Surrogate-model predictions

gallium arsenide, interstitial vanadium diffusion, neutral | estimated DFT-r2SCAN | migration barrier 1.14 eV
wurtzite AlN, +2 state of Mn_i | surrogate r2SCAN | migration barrier 1.96 eV
ZrO2, C_O bound to a nearest-neighbour O vacancy, q = +2, tetragonal | estimated r2SCAN | migration enthalpy 1.37 eV
3C-SiC, interstitial Mo [+2] | ML-r2SCAN | energy barrier for diffusion (excluding formation) 2.52 eV